These calculated values have been blurred a little, so none is exact

diamond, Al on the C site paired with Ge substituting for C by approximate HSE06 => binding energy (positive if they attract) (Al_C(0) + Ge_C(0) → Al_C–Ge_C(0)) -0.83 eV
wurtzite GaN, nearest-neighbour pair of Fe substituting for Ga and Li on the Ga sublattice by approximate HSE06 => energy lowering upon pairing, Fe_Ga(0) + Li_Ga(-2) → Fe_Ga–Li_Ga(-2) 0.18 eV
alpha-Al2O3, C-on-Al substitution paired with Zn substituting for Al at nearest-neighbour distance by approximate HSE06 (remark: C_Al–Zn_Al(-6) has rearranged away from the named sites; the host may rearrange around C_Al–Zn_Al(-6); C_Al–Zn_Al(-6) may not be converged; the host may rearrange around C_Al(-3)) => binding energy (positive if they attract) (C_Al(-3) + Zn_Al(-1) + 2 e⁻ → C_Al–Zn_Al(-6)) 2.48 eV
HfO2 (space group Pca21), sodium migration by the interstitial mechanism, polar orthorhombic, charge +1 by approximate r2SCAN (remark: 2 of the search's elastic bands or relaxations gave no result, which could hide a lower path) => energy barrier for diffusion (excluding formation) (along [0 0 1]) 2.24 eV
alpha-quartz SiO2 (space group P3221), Al_Si substitutional defect immediately neighbouring an interstitial Na atom by approximate HSE06 => binding energy at E_F = mid-gap 1.11 eV
beta-Ga2O3 (space group C2/m), vacancy of O next to a vacancy of O by approximate HSE06 => binding energy for E_F pinned at mid-gap -1.07 eV
bixbyite Y2O3, Al_Y-O_i pair by approximate HSE06 => pair binding energy at total charge +2 1.41 eV
GaP (space group F-43m), H in interstitial configuration carrying total charge -1, zinc-blende by approximate r2SCAN => long-range migration barrier (in all three dimensions) 0.98 eV